Estimates, from a fitted model

# ML-estimated incompressibility [GPa]; ML-estimated melting temperature [kelvin]; ML-estimated Debye temperature [K]; ML-estimated enthalpy of formation ΔH_f [eV/atom]
Cu<sub>2.97</sub>Sn<sub>0.03</sub>N<sub>0.98</sub>Te<sub>0.05</sub> (Pm-3m, cubic), 114 1291 305 0.19
Al2FeTe4, 30.7 1210 200 -0.49
Tb0.75Tm0.25B4, 181 2988 717 -0.58
Li2TiCoO4, 126 1578 610 -2.5
Al<sub>0.85</sub>Zr<sub>0.15</sub>F<sub>3.4</sub>, 66 1074 580 -3.9
Ni<sub>3</sub>B<sub>28</sub>, 216 1895 1091 -0.11
FeSb, 84 1295 315 -0.08
ZnGeO<sub>3</sub>, 195 1595 491 -1.9